Estimates for ideal, clean interfaces

crystal; theory; remark; work of separation [J/m²]
TiAl3 (001) with a CoB (210) overlayer; estimated r²SCAN+rVV10; -; 4.38
hexagonal CdS (10-10) with a MnGa (001) overlayer; estimated r²SCAN+rVV10; this method failed a lab check: work of separation; 1.51
NaI (100) with a CuS (0001) overlayer; estimated r²SCAN+rVV10; this method failed a lab check: work of separation; 0.43
WN (10-12) with a NiS (02-21) overlayer; estimated r²SCAN+rVV10; -; 3.76